Within ML-r²SCAN+rVV10, monoclinic C₁₂H₁₂ZnTa₂O₈ (space group P2₁/c) is found to have a single-crystal elastic constant C11 of 49 GPa. orthorhombic MnBeAs₂ (space group Pmn2₁) was studied in ML-DFT (r2SCAN), where its single-crystal elastic constant C11 equals 148 GPa. monoclinic Y₃Pt₄Al₂ (space group C2/m) was studied in ML-DFT (r2SCAN), where its single-crystal elastic constant C11 equals 152 GPa. tetragonal Mn₅VRu₂ (space group I4/mmm) was studied in ML-DFT (r2SCAN), where its single-crystal elastic constant C11 equals 239 GPa. Within ML-DFT (r2SCAN), CaTa3S6 (space group P6322) is found to have a single-crystal elastic constant C11 of 189 GPa. Within ML-DFT (r2SCAN), orthorhombic MgMnCrO₄ (space group Imma) is found to have a single-crystal elastic constant C11 of 285 GPa. Within ML-DFT (r2SCAN), tetragonal SrNiGa₅ (space group P4/mmm) is found to have a single-crystal elastic constant C11 of 133 GPa. orthorhombic Ba₁₂MgAu₅ (space group Immm) was studied in ML-DFT (r2SCAN), where its single-crystal elastic constant C11 equals 29 GPa. orthorhombic NiAg₂SnF₈ (space group Pmmm) was studied in ML-DFT (r2SCAN), where its single-crystal elastic constant C11 equals 105 GPa. OCu2InB (space group P4/mmm) was studied in ML-DFT (r2SCAN), where its single-crystal elastic constant C11 equals 223 GPa. LaCdAgSe3S (space group P-1) was studied in ML-DFT (r2SCAN), where its single-crystal elastic constant C11 equals 82 GPa. orthorhombic LuCo₅P₃ (space group Pnma) was studied in ML-DFT (r2SCAN), where its single-crystal elastic constant C11 equals 356 GPa. Within ML-DFT (r2SCAN), hexagonal Ga₃AuIn₃Si₂ (space group P6̄2m) is found to have a single-crystal elastic constant C11 of 89 GPa. Within ML-DFT (r2SCAN), monoclinic NiMg₂Ge₄ (space group C2/m) is found to have a single-crystal elastic constant C11 of 122 GPa. Within ML-DFT (r2SCAN), Tb2HoCo2Ge6Ru (space group P21/m) is found to have a single-crystal elastic constant C11 of 197 GPa. orthorhombic KCu₂VSe₄ (space group Ama2) was studied in ML-r²SCAN+rVV10 and r²SCAN, where its single-crystal elastic constant C11 equals 49 GPa. Within ML-r²SCAN+rVV10, monoclinic SrTa₂S₄ (space group Pm) is found to have a single-crystal elastic constant C11 of 174 GPa. tetragonal Ba₂Cu₃AgGa₄ (space group P4̄m2) was studied in ML-DFT (r2SCAN), where its single-crystal elastic constant C11 equals 96 GPa. Within ML-DFT (r2SCAN), tetragonal Sn₇Al (space group I4/mmm) is found to have a single-crystal elastic constant C11 of 73 GPa. Hf3Ta2Nb3 (space group Immm) was studied in ML-DFT (r2SCAN), where its single-crystal elastic constant C11 equals 187 GPa. Within ML-DFT (r2SCAN), hexagonal Zr₆AlS₂ (space group P6̄2m) is found to have a single-crystal elastic constant C11 of 194 GPa. Within ML-DFT (r2SCAN), tetragonal Tm₄ZrN₅ (space group I4/m) is found to have a single-crystal elastic constant C11 of 414 GPa. Within ML-r²SCAN+rVV10, tetragonal titanium monotelluride (TiTe) (space group P4/nmm) is found to have a single-crystal elastic constant C11 of 124 GPa. Within ML-DFT (r2SCAN), orthorhombic Ba₁₅Mg₄Ga₇CoPt (space group Pmm2) is found to have a single-crystal elastic constant C11 of 37 GPa.